ML estimates (not first-principles results).

| formula | space group | system | functional | remark | result |
|---|---|---|---|---|---|
| amorphous 84.4MgO-11.5HfO2-4.2B2O3 (mol%) | - | - | ML-r2SCAN+rVV10 | a learned potential made the glass | E-modulus 127 GPa |
| SrSmAlO4 | I4mm | - | ML-HSE06, on the structure from r2SCAN | - | electronic contribution to the dielectric constant 3.75 |
| NaCl(100) (Fm-3m)/PbS(111) (Fm-3m) interface | - | - | ML-r2SCAN+rVV10 with HSE06 band edges | - | band offset VBM(NaCl) − VBM(PbS) -3.64 eV |
| a-Ba0.8Zr0.2O1.2/Si insulator-semiconductor interface | - | - | ML-r2SCAN with hybrid band edges | a learned potential made the glass; this method failed a lab check | band offset CBM(Ba0.8Zr0.2O1.2) − CBM(Si) 1.07 eV |
| amorphous Ti57W16Fe17B10 | - | - | ML-r²SCAN | a learned potential made the glass; the modulus is about 15% above a fully relaxed glass's | E-modulus 117 GPa |
| BaGeOS2 | P212121 | - | ML-HSE | - | electronic contribution to the dielectric constant 3.87 |
| Si6In5 | C2/m, no. 12 | Si/In site exchange, charge: 0 | ML-r²SCAN | - | total energy change on exchanging the positions of two nearby atoms 0.65 eV |
| Al3Sc(111)/orthorhombic perovskite-structured CaTiO3(001) stack | - | - | ML-r2SCAN+rVV10 with HSE06 band edges | - | electron Schottky barrier 0.01 eV |
| SrMg3O4 | P-43m, no. 215 | Mg-on-Sr antisite defect, in the growth that favours it most | ML-r2SCAN with HSE06 band edges | further charges may be stable | formation energy for EF in the middle of the band gap 0.69 eV |
| SiI4 (silicon tetraiodide) | I-42m, no. 121 | Al incorporated on the Si sublattice | ML-DD-RSH-CAM | further charges may be stable | acceptor ionization energy (0/-) 1.31 eV |
| Ga3Ni5 | Pbam, no. 55 | neutral Ga-site vacancy, Ga-rich | ML-r²SCAN | - | E_f 1.80 eV |
| Ga7Te10(01-12) (R32)/MnF2(100) (P4_2/mnm) interface, lattice match 2 | - | - | ML-r2SCAN+rVV10 with HSE06 band edges | - | band offset VBM(Ga7Te10) − VBM(MnF2) 1.96 eV |
| BiAsS3 | P2_1/c, no. 14 | - | ML-r²SCAN | - | optical dielectric constant calculated with r2SCAN 9.2 |
| GdBiSb2 | P-1 | - | ML-r2SCAN+rVV10 | - | compression modulus 51.7 GPa |
| Ca5OS4 (130) | I4, no. 79 | - | ML-r2SCAN+rVV10 | - | ionization energy 4.79 eV |
| IrGe2 | Pnnm, no. 58 | - | ML-r²SCAN | - | G 75 GPa |
| PaNa4S5 | P-1, no. 2 | - | ML-r²SCAN | - | effective mass of electrons 17.1 m0 |
| Hg2Ti2TaSbO10 | P-1, no. 2 | - | ML-r²SCAN | - | hole eff. mass 2.61 m0 |
| Al2Pt2Fe2TiZr | P-4m2, no. 115 | - | ML-r²SCAN | - | compression modulus 169 GPa |
| Cr2Ca3Li4N6 | C2/m, no. 12 | - | ML-r²SCAN | - | formation energy -0.90 eV atom⁻¹ |
| CuAu(101)/rock salt-structured KCl(110) stack | - | - | ML-r2SCAN+rVV10 | this method failed a lab check | interface separation energy 0.45 J m-2 |
| a-P0.9Al0.1O1.5/4H-SiC insulator-semiconductor interface | - | - | ML-r2SCAN with hybrid band edges | a learned potential made the glass; this method failed a lab check | band offset CBM(P0.9Al0.1O1.5) − CBM(4H-SiC) 4.07 eV |
| amorphous SiO2/HfO2 gate stack with 50% Be–50% Li oxide dipole layer | - | - | ML-r²SCAN | a learned potential made the glass; this method failed a lab check; the HfO2 is largely crystalline | ΔVt -0.450 V |
| SiO2(101) (P4_12_12) on top of BaTiSi3O9(11-20) (P-6c2) | - | - | ML-r2SCAN+rVV10 | this method failed a lab check | work of separation per unit area 2.41 J m-2 |
| ZnS | P3m1 | Pm on Zn's site | ML-HSE | further charges may be stable; 4f levels left out | donor level (+/0) above Ev 3.34 eV |
| amorphous SiO2/HfO2 gate stack with 75% Y–25% In oxide dipole layer | - | - | ML-r²SCAN | a learned potential made the glass; this method failed a lab check; the HfO2 is largely crystalline | ΔVt -0.330 V |
| MgK2B4N4H20 | I4_1/a, no. 88 | - | ML-r²SCAN | - | hole eff. mass 9.7 m0 |
| CsTiMoO8As | P3, no. 143 | - | ML-r²SCAN | - | formation energy -2.24 eV atom⁻¹ |
| GaNiSi2 (230) | Pmn2_1, no. 31 | - | an ML model of the study of adsorption in HSE06 (starting from r2SCAN+rVV10's structures) | - | HSE06 adsorption energy of CO -0.75 eV |
| amorphous 72MgO-14HfO2-14PbO (mol%) | - | - | ML-r²SCAN | a learned potential made the glass | low-frequency dielectric constant 14.3 |
| Al2O3 (alumina) | R-3c, no. 167 | Mg incorporated on the Al sublattice | ML-r²SCAN | further charges may be stable | acceptor ionization energy (0/-) 1.26 eV |
| V16Ti7SiO56 | R-3, no. 148 | temperature: 300 | ML-r²SCAN | - | average lattice thermal conductivity κL at 300 K without isotope scattering (Boltzmann transport equation, r2SCAN) 1.71 W/(m·K) |